amorphous AsCSe (atomic ratio As:C:Se = 30:10:60) by ML-r2SCAN+rVV10 (remark: a learned potential made the glass) -> mass density 4.2 g/cm3